Surrogate-model predictions

ML-r2SCAN+rVV10 gives FePt(100) [P4/mmm]/TiAl(110) [P4/mmm] a work of separation (WoS) of 4.7 J/m².

ML-r2SCAN+rVV10 predicts that Na(110) on top of PdCoO$_2$(01$\bar{1}$2) (remark: this method has passed no lab check, and failed one on pairs that react) has an interfacial cleavage energy of 1.4 J/m².

ML-r2SCAN+rVV10 predicts that MgPdF$_6$(11$\bar{2}$0) [R$\bar{3}$]/TiO$_2$(101) [P4$_2$/mnm] has a work of separation (WoS) of 0.8 J/m².

ML-r2SCAN+rVV10 gives Zr$_3$Te(100) [I$\bar{4}$]/Sb$_2$S$_3$(100) [Pnma] (remark: this method failed a lab check: work of separation) a work of separation (WoS) of 2.6 J/m².